Estimated by a model fitted to DFT

{"compound": "P6₃/mmc Mg(10-10) deposited on Pnma Ru₂Si(100)", "method": "surrogate r2SCAN+rVV10", "work of separation (WoS) [J/m²]": 3.39}
{"compound": "Fm-3m Pd(111) deposited on Fm-3m PbTe(100)", "method": "surrogate r2SCAN+rVV10", "remark": "this method failed a lab check: work of separation", "work of separation (WoS) [J/m²]": 2.01}
{"compound": "Pm-3m HfRu(110) deposited on Fm-3m BaO(100)", "method": "surrogate r2SCAN+rVV10", "remark": "this method failed a lab check: work of separation", "work of separation (WoS) [J/m²]": 1.12}
{"compound": "I-42d AgAlTe₂(103) deposited on F-43m CdSe(110)", "method": "surrogate r2SCAN+rVV10", "work of separation (WoS) [J/m²]": 0.41}
{"compound": "P-3m1 BaMg₂Sb₂(10-11) deposited on I-42d SiO₂(101)", "method": "surrogate r2SCAN+rVV10", "work of separation (WoS) [J/m²]": 1.58}
{"compound": "Pbam Ca₂SnO₄(101) deposited on Fm-3m Rb₂O(110)", "method": "surrogate r2SCAN+rVV10", "work of separation (WoS) [J/m²]": 1.17}
{"compound": "Im-3m Cs(100) deposited on P4₂/mnm RuO₂(110)", "method": "surrogate r2SCAN+rVV10", "work of separation (WoS) [J/m²]": 1.79}
{"compound": "Pm-3m MgAu(100) deposited on P2₁/m Ta₂Se₃(10-1)", "method": "surrogate r2SCAN+rVV10", "work of separation (WoS) [J/m²]": 1.11}
{"compound": "P-3m1 MgAl2C2(0001) on P-3m1 MgBe2N2(0001)", "method": "surrogate r2SCAN+rVV10", "work of separation (WoS) [J/m²]": 0.53}
{"compound": "Im-3m Fe(110) deposited on Fm-3m NaCl(100)", "method": "surrogate r2SCAN+rVV10", "remark": "this method failed a lab check: work of separation", "work of separation (WoS) [J/m²]": 0.31}
{"compound": "P21/m Nb2Se3(10-1) on P21/m Ta2Se3(10-1)", "method": "surrogate r2SCAN+rVV10", "work of separation (WoS) [J/m²]": 0.69}
{"compound": "I4/mmm WSi₂(001) deposited on Pnnm Zr₂Se(010)", "method": "surrogate r2SCAN+rVV10", "work of separation (WoS) [J/m²]": 3.17}
{"compound": "R-3m PtCoO₂(01-12) deposited on Fm-3m Pb(100)", "method": "surrogate r2SCAN+rVV10", "work of separation (WoS) [J/m²]": 1.39}
{"compound": "Cr(110) deposited on Mo₂N(001)", "method": "surrogate r2SCAN+rVV10", "remark": "this method has passed no lab check, and failed one on pairs that react", "interfacial cleavage energy [J/m²]": 3.97}
{"compound": "Ce(001) deposited on Mo₂N(001)", "method": "surrogate r2SCAN+rVV10", "remark": "this method has passed no lab check, and failed one on pairs that react", "interfacial cleavage energy [J/m²]": 3.09}
{"compound": "Pm-3n Mo₃Si(100) deposited on Fm-3m Al(111)", "method": "surrogate r2SCAN+rVV10", "work of separation (WoS) [J/m²]": 3.94}
{"compound": "P4/mmm TiAl(101) deposited on P2₁ HfZrO₄(001) [ferroelectric hafnia (100)]", "method": "surrogate r2SCAN+rVV10", "remark": "this method failed a lab check: work of separation", "work of separation (WoS) [J/m²]": 2.16}
{"compound": "P6₃/mmc Co(10-10) deposited on F-43m CuBr(111)A", "method": "surrogate r2SCAN+rVV10", "remark": "this method failed a lab check: work of separation", "work of separation (WoS) [J/m²]": 1.34}
{"compound": "I4/mcm Ir₃Si(001) deposited on F-43m BN(100)", "method": "surrogate r2SCAN+rVV10", "remark": "this method failed a lab check: work of separation", "work of separation (WoS) [J/m²]": 4.12}
{"compound": "Fm-3m TaC(100) deposited on P4/mmm NbIr(110)", "method": "surrogate r2SCAN+rVV10", "work of separation (WoS) [J/m²]": 3.47}
{"compound": "R-3m CdCN2(01-12) on P42/mnm GeO2(110)", "method": "surrogate r2SCAN+rVV10", "work of separation (WoS) [J/m²]": 0.81}
{"compound": "Pm-3m HoRh(110) deposited on Fm-3m ZrC(100)", "method": "surrogate r2SCAN+rVV10", "work of separation (WoS) [J/m²]": 2.52}
{"compound": "P2/c MgWO₄(110) deposited on R-3c ScBO₃(10-14)", "method": "surrogate r2SCAN+rVV10", "work of separation (WoS) [J/m²]": 1.8}
{"compound": "I4/mmm RbAgO(101) on P21 HfZrO4(102) [ferroelectric hafnia (210)]", "method": "surrogate r2SCAN+rVV10", "work of separation (WoS) [J/m²]": 1.1}